Surrogate-model predictions

{"compound": "monoclinic scandium disilicate (010)/hexagonal zinc oxide (0001)A stack", "method": "ML-estimated r2SCAN+rVV10", "work of separation [J/m²]": 1.8}
{"compound": "hexagonal boron nitride (0001)/orthorhombic indium monosulfide (010) stack", "method": "ML-estimated r2SCAN+rVV10", "work of separation [J/m²]": 0.2}
{"compound": "Pm-3m TiIr3(110) on Pm-3m MgAg(100)", "method": "ML-estimated r2SCAN+rVV10", "work of separation [J/m²]": 3.6}
{"compound": "fcc gold(111)/orthorhombic CaTi2O4(001) stack", "method": "ML-estimated r2SCAN+rVV10", "work of separation [J/m²]": 2}
{"compound": "F-43m NbRuSb(110) on Fm-3m Cs2PtCl6(110)", "method": "ML-estimated r2SCAN+rVV10", "work of separation [J/m²]": 1.3}
{"compound": "hexagonal zinc(10-10)/rhombohedral alumina(01-12) stack", "method": "ML-estimated r2SCAN+rVV10", "remark": "this method failed a lab check: work of separation", "work of separation [J/m²]": 0.7}
{"compound": "perovskite Ti3AlC(110)/cubic magnesium stannide (110) stack", "method": "ML-estimated r2SCAN+rVV10", "remark": "this method failed a lab check: work of separation", "work of separation [J/m²]": 2.3}
{"compound": "Pm-3n Mo3Ge(110) on Pca21 ZrO2(100)", "method": "ML-estimated r2SCAN+rVV10", "remark": "this method failed a lab check: work of separation", "work of separation [J/m²]": 2.2}
{"compound": "rhombohedral gallium oxide (10-11)/orthorhombic calcium sulfate (010) stack", "method": "ML-estimated r2SCAN+rVV10", "work of separation [J/m²]": 0.6}
{"compound": "hexagonal LaCu2(0001)/tetragonal TiAlN2(001) [rock salt (100)] stack", "method": "ML-estimated r2SCAN+rVV10", "work of separation [J/m²]": 2.3}
{"compound": "hexagonal niobium nitride (10-10)/cubic potassium hexafluorosilicate (111) stack", "method": "ML-estimated r2SCAN+rVV10", "remark": "this method failed a lab check: work of separation", "work of separation [J/m²]": 0.3}
{"compound": "β-TeO3(0001)/orthorhombic beryllium silicon nitride (100) stack", "method": "ML-estimated r2SCAN+rVV10", "work of separation [J/m²]": 3.2}